compound & method & interface energy [J/m²] \\
\hline
AlGaN$_2$(10$\bar{1}$0) covered by La$_2$Ni$_3$ & ML-DFT-r2SCAN & 0.1 \\